formula & symmetry & method & RMS Fermi velocity [×10⁵ m/s] \\
\hline
Sc$_{4}$PuSe$_{8}$ & R-3m & ML-r2SCAN & 1.6 \\
Ge$_{2}$Ir$_{2}$Al$_{3}$ & C2/m & ML-r2SCAN & 6.7 \\
AlZn$_{3}$Li$_{6}$ & P2$_{1}$/m & ML-r2SCAN & 8 \\
Ti4Be4Pt2Rh & R3 & ML-r2SCAN & 2.2 \\
NiPtIrGe & F-43m & ML-r2SCAN & 4.2 \\
PtV$_{2}$Al & Ama2 & ML-r2SCAN & 1.9 \\
CaSr3Pt4 & P4/mmm & ML-r2SCAN & 7.7 \\
PtMg$_{6}$Ge$_{5}$ & Immm & ML-r2SCAN & 10 \\
CuZnTiLa$_{2}$Ca & P6$_{3}$/mmc & ML-r2SCAN & 2.5 \\
NiGeGa$_{6}$ & Cmmm & ML-r2SCAN & 9 \\
Zn$_{4}$PdZr$_{5}$ & P4/mmm & ML-r2SCAN & 3.2 \\
Pd$_{4}$Sc$_{3}$Si$_{4}$ & Immm & ML-r2SCAN & 3.3 \\